The ML-estimated lattice constant of In12Os4Eu [No. 204] is 9.6 Å (room temperature).
The ML-estimated lattice constant of RbNaSO4 [No. 156] is 5.96 Å (room temperature).
The ML-estimated lattice constant of Eu2AsCl [No. 166] is 4.66 Å (room temperature).
The ML-estimated lattice constant of Fe3Ca2Sb2O2 [No. 139] is 4.13 Å (room temperature).
The ML-estimated lattice constant of Pt0.85Pd0.15I [No. 216] is 6.6 Å (room temperature).